Surrogate-model predictions

According to ML-predicted r2SCAN+rVV10, a P63/mmc Ta4AlC3 (0001)/Pm-3m Ti3InN (100) junction has an interfacial work of separation of 3.94 J/m^2. According to ML-predicted r2SCAN+rVV10, an I-42d CuAlSe2 (110)/P-3m1 BaMg2P2 (0001) junction has an interfacial work of separation of 0.83 J/m^2. According to ML-predicted r2SCAN+rVV10, an Im-3m Mo (110)/Cmcm InVO4 (001) junction (remark: this method failed a lab check: work of separation) has an interfacial work of separation of 2.61 J/m^2. According to ML-predicted r2SCAN+rVV10, Fm-3m YH2(110) on Pnnm RuAs2(001) (remark: this method failed a lab check: work of separation) has an interfacial work of separation of 2.72 J/m^2. At the ML-predicted r2SCAN+rVV10 level, a Pm-3m Pd3Sn (100)/P21/c Co2Al9 (001) junction shows an interfacial work of separation of 4.38 J/m^2. According to ML-predicted r2SCAN+rVV10, a Fd-3m LaRh2 (110)/Pm-3m Ca3PN (110) junction (remark: this method failed a lab check: work of separation) has an interfacial work of separation of 1.93 J/m^2. At the ML-predicted r2SCAN+rVV10 level, a Fm-3m Pb (111)/R-3m B6As (10-11) junction (remark: this method failed a lab check: work of separation) shows an interfacial work of separation of 1.82 J/m^2. According to ML-predicted r2SCAN+rVV10, a P-3m1 TiSe2 (0001)/Fm-3m PbSe (110) junction (remark: this method failed a lab check: work of separation) has an interfacial work of separation of 0.43 J/m^2. According to ML-predicted r2SCAN+rVV10, a Fm-3m Ag (100)/Pm-3m TmTl (111) junction has an interfacial work of separation of 1.91 J/m^2. At the ML-predicted r2SCAN+rVV10 level, a R3m CsGeI3 (11-20)/P21/c As2S3 (010) junction shows an interfacial work of separation of 0.19 J/m^2. At the ML-predicted r2SCAN+rVV10 level, a P63/mmc La (0001)/P6/mmm NbAu2 (10-10) junction shows an interfacial work of separation of 3.14 J/m^2. According to ML-predicted r2SCAN+rVV10, P63/mmc Ru(0001) on Ibam Ba2ZnAs2(010) (remark: this method failed a lab check: work of separation) has an interfacial work of separation of 1.55 J/m^2. According to ML-predicted r2SCAN+rVV10, Pm-3n V3Si(100) on Fm-3m Pd(100) has an interfacial work of separation of 4.72 J/m^2. At the ML-predicted r2SCAN+rVV10 level, an I-42d MgSiAs2 (100)/P-3m1 MgBe2N2 (0001) junction shows an interfacial work of separation of 0.8 J/m^2. According to ML-predicted r2SCAN+rVV10, R-3c Ti2O3(11-20) on P-3m1 Ti2O(10-10) has an interfacial work of separation of 3.51 J/m^2. According to ML-predicted r2SCAN+rVV10, Pnma NiGe(011) on Cmc21 Cs2Se3(110) (remark: this method failed a lab check: work of separation) has an interfacial work of separation of 0.64 J/m^2.